Estimates for ideal, clean interfaces

P-3m1 Sb₂Te(0001)/P6₃/mmc palladium monotelluride (10-10); ML-estimated r2SCAN+rVV10; work of separation: 0.37 J m⁻²